At the ML-DFT-HSE06 level, monoclinic K3Ag(OCSb)4 (P21/c) shows an estimated band gap of 1.70 eV.

According to ML-DFT-HSE06, Ag3NaCe2S6 (C2/m) has an estimated band gap of 1.57 eV.

According to ML-DFT-HSE06, monoclinic Ba3Sr2SnBi2Se9 (P2) has an estimated band gap of 1.26 eV.

According to ML-DFT-HSE06, triclinic C15H11NO2 (P-1) has an estimated band gap of 3.16 eV.

According to ML-DFT-HSE06, ScTaVTe4 (C2/m) has an estimated band gap of 0.05 eV.

At the ML-DFT-HSE06 level, K3Bi3NpS8 (R-3m) shows an estimated band gap of 2.48 eV.

According to ML-DFT-HSE06, cubic ZnRhSn (F-43m) has an estimated band gap of 0.00 eV.

According to ML-DFT-HSE06, UO(OH) (P21/m) has an estimated band gap of 2.73 eV.

According to ML-DFT-HSE06, Ga17H17Te2 (P-1) has an estimated band gap of 1.89 eV.

According to ML-DFT-HSE06, Li7MgSi8O7N9 (P1) has an estimated band gap of 5.91 eV.

At the ML-DFT-HSE06 level, Ta2Cu2SiSe6 (P63mc) shows an estimated band gap of 0.37 eV.

At the ML-DFT-HSE06 level, monoclinic ordered Al0.5Ga0.5BrO (C2/m) shows an estimated band gap of 4.41 eV.